Approximate values: calculated results with some random noise added.

For interstitial copper complexed with a silicon substitutional on hafnium in m-hafnium oxide (remark: some electrons of Si_Hf(-2) may be the host's own), the approximate r2SCAN binding energy (positive if they attract) (Si_Hf(-2) + Cu_i(+1) → Si_Hf–Cu_i(-1)) is 2.6 eV.
The approximate r2SCAN prediction for the binding energy (positive if they attract) (v_O(-1) + H_i(-1) → v_O–H_i(-2)) of interstitial hydrogen complexed with a missing oxygen atom in cubic yttrium oxide (Ia-3) is -0.15 eV.
Within the approximate HSE06 approximation, the binding energy (positive if they attract) (Fermi level at mid-gap) for interstitial oxygen complexed with substitutional carbon in diamond-cubic germanium (Fd-3m) takes the value about 0.46 eV.
Property: binding energy (positive if they attract) (Al_Si(0) + P_Si(+1) → Al_Si–P_Si(+1)); system: Al on Si's site next to P on Si's site in Si2N2O (Cmc21); approximate PBE0 value: 0.79 eV.
Turning to a vacancy of O next to a vacancy of O in HfZrO4 (Pc, an ordered alloy), the approximate HSE06 binding energy (positive if they attract) (Fermi level at the conduction band's bottom) amounts to about -0.1 eV.
System: an yttrium substitutional on hafnium complexed with a titanium substitutional on hafnium in monoclinic hafnium oxide (P21/c); functional: approximate HSE06; binding energy (positive if they attract) (Ti_Hf(-2) + Y_Hf(-1) → Ti_Hf–Y_Hf(-3)): -0.5 eV.
At the approximate HSE06 level, the binding energy (positive if they attract) (N_O(0) + Li_i(+1) → N_O–Li_i(+1)) for interstitial lithium complexed with a nitrogen substitutional on oxygen in wurtzite zinc oxide is about 0.05 eV.
For substitutional sulfur complexed with substitutional oxygen in carbon (Fd-3m) (remark: O_C–S_C(-1) has rearranged away from the named sites), the approximate r2SCAN binding energy (positive if they attract) (O_C(-1) + S_C(0) → O_C–S_C(-1)) is 5.77 eV.
The binding energy (positive if they attract) (v_B(-1) + H_i(-1) → v_B–H_i(-2)) for interstitial hydrogen complexed with a missing boron atom in cubic boron arsenide, according to approximate r2SCAN, is 2.51 eV.
With the approximate r2SCAN functional, the binding energy (positive if they attract) (Sn_In(+1) + W_In(+3) → Sn_In–W_In(+4)) for a tungsten substitutional on indium complexed with a tin substitutional on indium in IGZO (P2/m, compositionally ordered alloy) (remark: Sn_In–W_In(+4) may not be converged; W_In(+3) may not be converged) works out to about -0.86 eV.
For a missing zinc atom complexed with a lithium substitutional on zinc in B4 zinc oxide (remark: Li_Zn–v_Zn(+1) can rearrange into a lower defect; a level of Li_Zn(0) may be missing; Li_Zn probably holds its hole too weakly here), the binding energy (positive if they attract) (Li_Zn(0) + v_Zn(+1) → Li_Zn–v_Zn(+1)) at the approximate HSE06 level of theory is about 0.72 eV.
Density functional theory with approximate HSE06 puts the binding energy (positive if they attract) (Fermi level at mid-gap) for a missing titanium atom complexed with a missing oxygen atom in tetragonal strontium titanate (I4/mcm) (remark: sensitive to the host's soft mode; the perfect host can distort, which the reference lacks; v_Ti can rearrange into a lower defect) at about 1.2 eV.
Approximate r2SCAN binding energy (positive if they attract) (N_O(0) + Zn_In(-1) → N_O–Zn_In(-1)) for N on O's site next to Zn on In's site in bixbyite In2O3 (Ia-3): 0.34 eV.
Question: For a silicon substitutional on gallium complexed with a cadmium substitutional on gallium in wurtzite gallium nitride, what is the binding energy (positive if they attract) (Fermi level at the conduction band's bottom) in approximate HSE06? Answer: 1.19 eV.
Question: For N on O's site next to Si on La's site in hexagonal La2O3 (P-3m1) (remark: N_O–Si_La(+6) may not be converged; the host may rearrange around N_O(+5); N_O(+5) may not be converged), what is the binding energy (positive if they attract) (N_O(+5) + Si_La(+1) → N_O–Si_La(+6)) in approximate HSE06? Answer: 0.8 eV.
Estimated binding energy (positive if they attract) (Cl_O(+1) + N_O(0) → Cl_O–N_O(+1)) for Cl on O's site next to N on O's site in alpha-Al2O3 (R-3c) (approximate PBE0): about 0.31 eV.
